Calculated results with some random noise added

Task: estimate the approximate HSE06 result for a nearest-neighbor pair of Si replacing a C atom and a Mg_Si substitution in 4H-SiC.
Answer: binding energy (positive if they attract) (Mg_Si(-1) + Si_C(0) → Mg_Si–Si_C(-1)) 0.9 eV